{"formula": "RbCuTeP", "sg": "P2_1/c, #14", "xc": "ML-r2SCAN + spin-orbit coupling", "SOC-induced valence-band spin splitting [meV]": 0.00}
{"formula": "RbHg2GaF8", "sg": "P2/m, #10", "xc": "ML-r2SCAN + spin-orbit coupling", "SOC-induced valence-band spin splitting [meV]": 0.00}
{"formula": "InGeS3", "sg": "R-3", "xc": "ML-r2SCAN + spin-orbit coupling", "SOC-induced valence-band spin splitting [meV]": 0.00}
{"formula": "CaAuAsO4", "sg": "P2/c", "xc": "ML-r2SCAN + spin-orbit coupling", "SOC-induced valence-band spin splitting [meV]": 0.00}
{"formula": "NaAlSnF6", "sg": "P4_2nm, #102", "xc": "ML-r2SCAN + spin-orbit coupling", "SOC-induced valence-band spin splitting [meV]": 0.27}
{"formula": "Mg(NH3)2Cl2", "sg": "Imma, #74", "xc": "ML-r2SCAN + spin-orbit coupling", "SOC-induced valence-band spin splitting [meV]": 0.00}
{"formula": "Fr2NbOBr5", "sg": "I4mm, #107", "xc": "ML-r2SCAN + spin-orbit coupling", "SOC-induced valence-band spin splitting [meV]": 0.10}
{"formula": "Y12Si5S28", "sg": "P1, #1", "xc": "ML-r2SCAN + spin-orbit coupling", "SOC-induced valence-band spin splitting [meV]": 3.56}
{"formula": "N36H26S4", "sg": "P-1, #2", "xc": "ML-r2SCAN + spin-orbit coupling", "SOC-induced valence-band spin splitting [meV]": 0.00}
{"formula": "C16H11MnTc4O3", "sg": "P-1, #2", "xc": "ML-r2SCAN + spin-orbit coupling", "SOC-induced valence-band spin splitting [meV]": 0.00}
{"formula": "C18H15FSb2O2", "sg": "P-1", "xc": "ML-r2SCAN + spin-orbit coupling", "SOC-induced valence-band spin splitting [meV]": 0.00}
{"formula": "CoHfF6", "sg": "Cmme", "xc": "ML-r2SCAN + spin-orbit coupling", "SOC-induced valence-band spin splitting [meV]": 0.00}
{"formula": "NaSr2InF8", "sg": "Cm, #8", "xc": "ML-r2SCAN + spin-orbit coupling", "SOC-induced valence-band spin splitting [meV]": 0.62}
{"formula": "K3ScCr2Se6", "sg": "C2/m, #12", "xc": "ML-r2SCAN + spin-orbit coupling", "SOC-induced valence-band spin splitting [meV]": 0.00}
{"formula": "Sc4Si2S5O5", "sg": "P2, #3", "xc": "ML-r2SCAN + spin-orbit coupling", "SOC-induced valence-band spin splitting [meV]": 0.01}
{"formula": "Sr2ScAlS5", "sg": "Cmc21", "xc": "ML-r2SCAN + spin-orbit coupling", "SOC-induced valence-band spin splitting [meV]": 0.01}
{"formula": "PbCdCl4", "sg": "C2/m", "xc": "ML-r2SCAN + spin-orbit coupling", "SOC-induced valence-band spin splitting [meV]": 0.00}
{"formula": "Ca5Cd14Cl38", "sg": "R-3m, #166", "xc": "ML-r2SCAN + spin-orbit coupling", "SOC-induced valence-band spin splitting [meV]": 0.00}
{"formula": "C16H14P2SeS", "sg": "P2_1, #4", "xc": "ML-r2SCAN + spin-orbit coupling", "SOC-induced valence-band spin splitting [meV]": 1.08}
{"formula": "RbAgHgTe2", "sg": "I-4m2", "xc": "ML-r2SCAN + spin-orbit coupling", "SOC-induced valence-band spin splitting [meV]": 0.86}
{"formula": "K2SrCd2S4", "sg": "C2/m, #12", "xc": "ML-r2SCAN + spin-orbit coupling", "SOC-induced valence-band spin splitting [meV]": 0.00}
{"formula": "C28H34CuN4O6", "sg": "P-1, #2", "xc": "ML-r2SCAN + spin-orbit coupling", "SOC-induced valence-band spin splitting [meV]": 0.01}
{"formula": "Ba2SnF8", "sg": "C2/m", "xc": "ML-r2SCAN + spin-orbit coupling", "SOC-induced valence-band spin splitting [meV]": 0.00}
{"formula": "Se2H24Co2N22O8", "sg": "Cm", "xc": "ML-r2SCAN + spin-orbit coupling", "SOC-induced valence-band spin splitting [meV]": 0.48}